Surrogate-model predictions

1. tetragonal Hf2Si(001) on a tetragonal RuO2(100) substrate: ML-r2SCAN+rVV10 work of separation 5.6 J/m²
2. cubic NbRh3(110) on a hexagonal MoS2(0001) substrate: ML-r2SCAN+rVV10 (remark: this method failed a lab check: work of separation) work of separation 1.82 J/m²
3. cubic Au(100) on a tetragonal Ta4N5(100) substrate: ML-r2SCAN+rVV10 work of separation 2.33 J/m²
4. tetragonal V5Si3(100) on an orthorhombic KAs(001) substrate: ML-r2SCAN+rVV10 (remark: this method failed a lab check: work of separation) work of separation 1.4 J/m²
5. hexagonal Ti3Al(0001) on a cubic V(110) substrate: ML-r2SCAN+rVV10 work of separation 4.75 J/m²
6. tetragonal FePt(100) on a tetragonal Tb2O2Te(102) substrate: ML-r2SCAN+rVV10 (remark: this method failed a lab check: work of separation) work of separation 1.96 J/m²
7. tetragonal RuO2(110) on a cubic BeSe(110) substrate: ML-r2SCAN+rVV10 (remark: this method failed a lab check: work of separation) work of separation 1.23 J/m²
8. tetragonal CuPN2(110) on an orthorhombic BiCuS2(001) substrate: ML-r2SCAN+rVV10 work of separation 0.83 J/m²
9. cubic Th(100) on a tetragonal Zr3Ge(100) substrate: ML-r2SCAN+rVV10 work of separation 2.6 J/m²
10. cubic InAs(110) on a rhombohedral Ba2BiSbO6(10-14) substrate: ML-r2SCAN+rVV10 work of separation 0.66 J/m²
11. cubic TbMg(100) on an orthorhombic Pd3B(001) substrate: ML-r2SCAN+rVV10 work of separation 3.49 J/m²
12. cubic AgBr(100) on a SiO2(110) [I-42d] substrate: ML-r2SCAN+rVV10 work of separation 0.7 J/m²